Estimated by a model fitted to DFT

ML-predicted HSE06 predicts that P on Si's site next to Sn on Si's site in beta-Si3N4 in P63/m (remark: shallow levels aren't counted) has a transition level above valence band (+1/-1) of 3.58 eV.
ML-HSE06 gives interstitial C next to interstitial Ni in anatase TiO2 in I41/amd (remark: shallow levels aren't counted) a transition level above valence band (+3/+2) of 2.94 eV.
ML-estimated HSE06 predicts that C_i–V_Sn in rutile tin(IV) oxide (remark: shallow levels aren't counted) has a transition level above valence band (0/-1) of 2 eV.
ML-predicted HSE06 predicts that an interstitial vanadium atom complexed with F replacing C in 4H-carborundum in #186 (remark: shallow levels aren't counted) has a transition level above valence band (0/-1) of 3.1 eV.
ML-estimated HSE06 gives Si on Mo's site next to a vacancy of Mo in 2H-MoS2 in P63/mmc (remark: shallow levels aren't counted) a transition level above valence band (0/-1) of 0.21 eV.
surrogate HSE06 gives Zr_Si–Sn_Si in hafnon (hafnium(IV) silicate) (remark: shallow levels aren't counted) a transition level above valence band (0/-2) of 5.58 eV.
surrogate HSE06 predicts that Sb_Hf–Ga_Hf in hafnium zirconate (HfZrO4) in #7 (ordered mixed crystal) (remark: shallow levels aren't counted) has a transition level above valence band (0/-2) of 4.05 eV.
ML-HSE06 gives V_Hf–V_Hf in hafnium dioxide (HfO2) in #29 (remark: shallow levels aren't counted) a transition level above valence band (-1/-2) of 1.69 eV.
ML-HSE06 gives Cr_i–Sn_Ge in α-quartz germanium oxide in #152 (remark: shallow levels aren't counted) a transition level above valence band (+1/0) of 3.75 eV.
ML-predicted HSE06 gives Sr_Si–Sn_Si in alpha-quartz silicon(IV) oxide in #154 (remark: shallow levels aren't counted) a transition level above valence band (-1/-2) of 3.48 eV.
ML-HSE06 gives V_Si–Be_Si in zircon-type ZrSiO4 (remark: shallow levels aren't counted) a transition level above valence band (0/-1) of 1.83 eV.
ML-predicted HSE06 predicts that Sr_Al–La_Al in α-aluminium oxide (remark: shallow levels aren't counted) has a transition level above valence band (0/-1) of 1.5 eV.
estimated HSE06 predicts that O_i–W_Ga in wurtzite gallium mononitride in #186 (remark: shallow levels aren't counted) has a transition level above valence band (+3/+1) of 0.99 eV.
surrogate HSE06 gives Ge_Cd–Fe_Cd in zinc-blende cadmium(II) telluride in #216 (remark: shallow levels aren't counted) a transition level above valence band (+2/0) of 0.86 eV.
ML-HSE06 predicts that C_i–S_O in β-gallia in #12 (remark: shallow levels aren't counted) has a transition level above valence band (+6/+4) of 0.64 eV.
surrogate HSE06 predicts that Be_i–Ag_Cu in cuprite dicopper oxide (remark: shallow levels aren't counted) has a transition level above valence band (+2/+1) of 0.91 eV.
ML-HSE06 gives O_i–Ni_i in baddeleyite (zirconium oxide) (remark: shallow levels aren't counted) a transition level above valence band (0/-1) of 2.76 eV.
ML-estimated HSE06 gives Li on Si's site next to interstitial Co in diamond cubic Si in Fd-3m (remark: shallow levels aren't counted) a transition level above valence band (0/-1) of 1.05 eV.
ML-HSE06 predicts that Cl_i–Ba_Ga in zinc-blende gallium monoarsenide (remark: shallow levels aren't counted) has a transition level above valence band (+1/0) of 0.11 eV.
ML-HSE06 predicts that Cu_i–C_i in zinc-blende boron nitride (remark: shallow levels aren't counted) has a transition level above valence band (+1/0) of 3 eV.
ML-HSE06 gives Be_i–C_O in cubic yttrium(III) oxide in #206 (remark: shallow levels aren't counted) a transition level above valence band (+4/+2) of 2.23 eV.
ML-estimated HSE06 predicts that Be on Ca's site next to O on F's site in CaF2 in Fm-3m (remark: shallow levels aren't counted) has a transition level above valence band (+1/0) of 2.51 eV.
ML-estimated HSE06 predicts that Ti_W–Si_W in 2H-tungsten(IV) sulfide in #194 (remark: shallow levels aren't counted) has a transition level above valence band (-2/-3) of 1.37 eV.
ML-predicted HSE06 gives O_i–Be_La in rhombohedral perovskite lanthanum aluminum oxide (remark: shallow levels aren't counted) a transition level above valence band (+1/0) of 1 eV.